ML-r2SCAN+rVV10 gives monoclinic In2Ge2O7(010)/rhombohedral RbHoSe2(0001) (remark: this method failed a lab check) a work of separation of 0.8 J/m^2.
ML-r2SCAN+rVV10 gives CsLiZn2Br6 (P1, triclinic) a hole effective mass m_p* of 3.1 m_e.
ML-r²SCAN gives C8H20N6S2 (Cc, monoclinic) (T = 300 K) an isotopically pure lattice thermal conductivity of 1.3 W/(m·K).
ML-r2SCAN+U gives Rb3CrF7 (P4/mbm) a hole effective mass m_p* of 12 m_e.
ML-r2SCAN with HSE06 band edges gives Ti2Ga on 3C-SiC(110) (remark: this method failed a lab check) a Φ_Bn of 0.3 eV.
ML-r2SCAN with HSE06's shift predicts that amorphous La oxynitride with 50% N (remark: a learned potential made the glass; this method failed a lab check) has a predicted Tauc gap of 2.6 eV.
ML-r²SCAN predicts that La11Ir5Cd (C2/m, monoclinic) has a predicted energy band gap of 0.0 eV.
ML-r²SCAN gives the (1 0 0) Li2Tl5Ag3Mg2Hg2S14 surface (C222, orthorhombic) an ionization energy of 5.8 eV.
ML-r²SCAN gives the (110) surface of PrRhGe2 (Cmcm) a workfunction of 3.3 eV.
ML-r²SCAN predicts that Hf6TaAl3C7 (Amm2, orthorhombic) has a predicted energy band gap of 0.0 eV.
ML-r²SCAN gives the (001) surface of Y2CuZn5 (Cmcm) a workfunction of 3.8 eV.
ML-r²SCAN predicts that the (0 1 3) facet of Sr2P2O7 (strontium diphosphate) (Pnma, orthorhombic) (from the bulk band edges) has an ionization energy of 7.0 eV.